Machine-learning estimates, not calculations

compound, space group, system, theory, result
BN, F-43m, C on N's site next to Ga on N's site, estimated hybrid DFT (HSE06), binding energy (positive if they attract) (between neutral defects) 2.25 eV
α-quartz SiO₂, "P3₂21, no. 154", Kᵢ-Cuᵢ complex, ML-hybrid DFT (HSE06), binding energy (positive if they attract) (Fermi level at the conduction band's bottom) 0.01 eV
zinc blende SiGe, -, "Beᵢ-As_Si complex, modeled as an ordered alloy", estimated hybrid DFT (HSE06), binding energy (positive if they attract) (As_Si(+1) + Be_i(0) → As_Si–Be_i(+1)) 0.16 eV
c-In₂O₃, -, Zr_In-Be_In complex, surrogate hybrid DFT (HSE06), binding energy (positive if they attract) (Be_In(0) + Zr_In(+1) → Be_In–Zr_In(+1)) 0.2 eV
beta-Si₃N₄, "P6₃/m, no. 176", Hf_Si-Cd_Si complex, ML-estimated hybrid DFT (HSE06), binding energy (positive if they attract) (Cd_Si(-2) + Hf_Si(0) → Cd_Si–Hf_Si(-2)) 0.14 eV
zinc blende SiC, -, Naᵢ-Clᵢ complex, ML-hybrid DFT (HSE06), binding energy (positive if they attract) (Cl_i(-1) + Na_i(+1) → Cl_i–Na_i(0)) 0.9 eV
GaP, -, Beᵢ-Ca_Ga complex, ML-predicted hybrid DFT (HSE06), binding energy (positive if they attract) (Ca_Ga(-1) + Be_i(+2) → Ca_Ga–Be_i(+1)) 1.26 eV
cubic Y₂O₃, -, Oᵢ-W_Y complex, surrogate hybrid DFT (HSE06), binding energy (positive if they attract) (W_Y(+3) + O_i(0) → W_Y–O_i(+3)) 0.25 eV
sapphire (Al₂O₃), -, Cuᵢ-Cuᵢ complex, estimated hybrid DFT (HSE06), binding energy (positive if they attract) (Cu_i(+1) + Cu_i(+1) → Cu_i–Cu_i(+2)) 0.05 eV
Si, -, Siᵢ-Crᵢ complex, ML-estimated hybrid DFT (HSE06), binding energy (positive if they attract) (Fermi level at mid-gap) 1.54 eV
monoclinic HfO₂, -, La_Hf-F_O complex, ML-predicted hybrid DFT (HSE06), binding energy (positive if they attract) (between neutral defects) 5.35 eV
zinc-blende ZnS, F-43m, Sc on Zn's site next to interstitial Ni, surrogate hybrid DFT (HSE06), binding energy (positive if they attract) (Sc_Zn(-1) + Ni_i(0) → Sc_Zn–Ni_i(-1)) 0.44 eV
diamond (C), -, Fᵢ-N_C complex, surrogate hybrid DFT (HSE06), binding energy (positive if they attract) (between neutral defects) 5.68 eV
monoclinic ZrO₂, "P2₁/c, no. 14", Fᵢ-W_Zr complex, ML-predicted hybrid DFT (HSE06), binding energy (positive if they attract) (W_Zr(+1) + F_i(-1) → W_Zr–F_i(0)) 0.4 eV
monoclinic Ga₂O₃, -, Cu_Ga-B_Ga complex, ML-estimated hybrid DFT (HSE06), binding energy (positive if they attract) (B_Ga(0) + Cu_Ga(-1) → B_Ga–Cu_Ga(-1)) 0.35 eV
hexagonal GeO₂, -, pair made of a vanadium interstitial defect and substitutional yttrium on the germanium site, estimated hybrid DFT (HSE06), binding energy (positive if they attract) (Y_Ge(-1) + vanadium_i(0) → Y_Ge–vanadium_i(-1)) 0.78 eV
2H-WS2, P63/mmc, Ta on W's site next to interstitial Be, ML-hybrid DFT (HSE06), binding energy (positive if they attract) (Fermi level at mid-gap) 1.09 eV
sinoite (Si₂N₂O), -, Kᵢ-Hᵢ complex, ML-predicted hybrid DFT (HSE06), binding energy (positive if they attract) (H_i(-1) + K_i(+1) → H_i–K_i(0)) 1.54 eV
GaSb, -, Fᵢ-C_Sb complex, surrogate hybrid DFT (HSE06), binding energy (positive if they attract) (C_Sb(-1) + F_i(-1) → C_Sb–F_i(-2)) -0.1 eV
wurtzite ZnO, P63mc, Ag on Zn's site next to a vacancy of O, ML-predicted hybrid DFT (HSE06), binding energy (positive if they attract) (Ag_Zn(0) + v_O(+2) → Ag_Zn–v_O(+2)) 0.74 eV
ceria (CeO₂), -, Re_Ce-F_O complex, ML-predicted hybrid DFT (HSE06), binding energy (positive if they attract) (F_O(+1) + Re_Ce(+2) → F_O–Re_Ce(+3)) -0.02 eV
monoclinic HfZrO₄, "Pc, no. 7", "Mn_Hf-As_Hf complex, modeled as an ordered alloy", ML-predicted hybrid DFT (HSE06), binding energy (positive if they attract) (As_Hf(+1) + Mn_Hf(-1) → As_Hf–Mn_Hf(0)) 0.42 eV
CuAu-type InGaAs₂, -, "V_Ga-La_In complex, modeled as an ordered alloy", estimated hybrid DFT (HSE06), binding energy (positive if they attract) (between neutral defects) 0.37 eV
tetragonal HfSiO₄, "I4₁/amd, no. 141", C_Hf-Be_Hf complex, estimated hybrid DFT (HSE06), binding energy (positive if they attract) (Be_Hf(+1) + C_Hf(+1) → Be_Hf–C_Hf(+2)) 1.28 eV